Surrogate-model predictions

According to surrogate r2SCAN+rVV10, the trigonal Ti6O(0001)/hexagonal LaCu2(10-11) interface has an interfacial work of separation of 3 J m-2.